Rough figures, taken from calculations and perturbed at random.

For reference, the approximate HSE06 hybrid DFT migration energy in the (0 0 1) plane for diffusion of Ga-site Sn via Ga vacancies in wurtzite GaN (P6$_3$mc, 2- charge state) is about 2.34 eV.
For the Sn-Si pair (SnGa–SiGa) in beta-Ga$_2$O$_3$ (C2/m) (remark: at or just beyond a band edge in HSE06), we find the approximate HSE06 hybrid DFT trap level E$_t$ − E$_v$ (0/+2) to be about 4.24 eV.
In the approximate HSE06 hybrid DFT description of the F-C pair ($\mathrm{F_{i}}$–$\mathrm{C_{O}}$) in monoclinic ZrO$_2$ (P2$_1$/c) (remark: C_O–F_i can rearrange into a lower defect), the metastable trap depth E$_c$ − E$_t$ (−3/−2) is 2.74 eV.
The approximate r2SCAN meta-GGA result for the ΔE relative to the closest pair (lowest found, q = +1, d = 4.0 Å) of the vacancy-Al pair (VO–AlSi) in sinoite (Si$_2$N$_2$O) is about 0.7 eV.
The binding energy of the complex (Fermi energy at mid-gap, > 0 is attractive) for the Mg-La pair (MgHf–LaHf) in monoclinic HfO$_2$, according to approximate HSE06 hybrid DFT, is -0.5 eV.
If approximate PBE0 is used for the La-La pair (LaHf–LaHf) in monoclinic ordered Hf$_{0.5}$Zr$_{0.5}$O$_2$ (Pc, chemically ordered alloy) (remark: the host may rearrange around La_Hf–La_Hf(0); La_Hf–La_Hf(-2) can rearrange into a lower defect; La_Hf–La_Hf can rearrange into a lower defect), the resulting trap level E$_t$ − E$_v$ (−2/0) is about 1.67 eV.
If approximate r2SCAN meta-GGA is used for diffusion of Al-site Hf via Al vacancies in corundum Al$_2$O$_3$ (R$\bar{3}$c, 2- charge state), the resulting highest solute-jump saddle-point energy E$_{sp}$ is about 2.32 eV.
Approximate HSE06 (VASP, unrelaxed) electron barrier height shift for the Ga dopant occupying the Ge position surrounded by 8 Ti and 1 Si within amorphous Ti$_{0.50}$(Si,Ge)0.50 in contact with Si$_{0.5}$Ge$_{0.5}$ (site 13 of sample 3): about 0.0 eV.
Density functional theory with approximate r2SCAN (Ansatz, on VASP's structure, k points: 4) puts the segregation energy relative to the bulk for Si-site As at the junction of amorphous Co$_{0.50}$Si$_{0.50}$ with Si (sample no. 1, layer 2, site no. 2, local environment: 1 Co, 4 Si) at about -0.9 eV.
Approximate r2SCAN meta-GGA puts the solute-vacancy binding energy (positive = attractive) for W migration by the vacancy mechanism in Ag (Fm-3m, fcc, on Ag's site, paired with a vacancy of Ag) (remark: The lowest form has the vacancy as far from the guest as the definition allows, so they may repel, and be kept together only by the definition) at 0.0 eV.
The approximate HSE06 hybrid DFT value of the segregation energy from bulk In$_{0.5}$Ga$_{0.5}$P for C in place of As or P at the interface of In0.5Ga0.5P on GaAs(001) (1.56×10¹⁴ per cm²) is about -0.3 eV.
Estimated trap level E$_t$ − E$_v$ (+1/+2) for Li on Ga's site next to Sn on Ga's site in beta-Ga2O3 (C2/m) (approximate HSE06 hybrid DFT): about 0.66 eV.
In approximate r2SCAN meta-GGA, the trap level E$_t$ − E$_v$ (0/+1) associated with the Si-N pair (SiAl–NO) in theta-Al$_2$O$_3$ is 0.80 eV.
As for Cd_Ga or Cd_In at the In$_{0.5}$Ga$_{0.5}$P/GaAs(001) interface (at a coverage of 1.56 × 10¹⁴ atoms cm⁻²), the segregation energy from bulk In$_{0.5}$Ga$_{0.5}$P with approximate r2SCAN meta-GGA comes out at -0.14 eV.
Density functional theory with approximate HSE06 hybrid DFT puts the binding energy of the complex (neutral pair from neutral constituents, > 0 is attractive) for the Sc-Ca pair (ScHf–CaHf) in monoclinic HfO$_2$ (P2$_1$/c) (remark: the host may rearrange around Ca_Hf–Sc_Hf(0); the host may rearrange around Ca_Hf(0)) at 0.1 eV.
The approximate r2SCAN meta-GGA result for the 3D migration barrier of diffusion of O-site Cl via O vacancies in tetragonal SrTiO$_3$ (I4/mcm, 3+ charge state) (remark: The guest and the vacancy have formal charges of one sign, so they may repel, and be kept together only by the definition) is 0.4 eV.
Turning to diffusion of interstitial Ca in 3C-SiC (F$\bar{4}$3m, 2+ charge state), the approximate r2SCAN meta-GGA 3D migration barrier amounts to 1.96 eV.
What does approximate r2SCAN meta-GGA give for the formation energy of a vacancy of diffusion of Ag-site Pt via Ag vacancies in fcc Ag (Fm$\bar{3}$m)? about 0.79 eV.
